Estimates, from a fitted model

For each compound: ML-estimated average volume per atom [Å³]; ML-estimated formation enthalpy [eV/atom]; ML-estimated total thermal conductivity [W/(cm K)]; ML-estimated Debye temperature θ_D [kelvin]; ML-estimated shear modulus G [GPa]
Sr12Bi2As8O11, 21.9 -2.1 0.011 260 29
Ba2HoNbTi0.0135Zr0.0045O6.036, 14.94 -3.4 0.029 439 80
EuOF, 13.79 -3.8 0.046 358 56
SrIn2Si2, 25.6 -0.28 0.044 285 33
Hg2CuTl2Cl8, 26.9 -0.9 0.0045 126 7.3
LaAlPb, 27.4 -0.57 0.021 290 40
PrAlSi2O7, 11.86 -3.4 0.023 558 63
Ccce GaSb2AuCl4, 28.3 -0.74 0.0067 144 8
C2/m Gd2Br2.25NCl0.75, 25.1 -2.2 0.013 190 19
EuGe12Te4, 24.6 -0.22 0.017 217 23
Au3TaCa, 19.27 -0.42 0.17 185 38
VCsMo3O11, 17.01 -2.1 0.017 263 18
C2/m Fe2Li3SbO6, 9.68 -1.9 0.027 525 59
Gd3H6C3Se3O14, 12.11 -1.8 0.015 300 21
SrAl0.85As0.15Pd, 23.0 -0.72 0.21 240 27
Sn7Au3Y, 24.0 -0.33 0.16 186 24
H3CSeCl3, 17.78 -0.28 0.014 180 4.7
W4KPO15, 13.81 -2.3 0.021 340 41
Sc6Br7, 25.6 -1.6 0.017 242 19
VCuLaSrS6, 21.4 -1.5 0.0077 278 26
CsTlP2Se6, 29.8 -0.49 0.0050 134 7.9
Tm6Al19Pr2, 20.0 -0.48 0.19 389 58
EuK2Sb5O15, 14.37 -2.0 0.037 396 51
Ir12N5, 12.05 0.24 0.32 344 130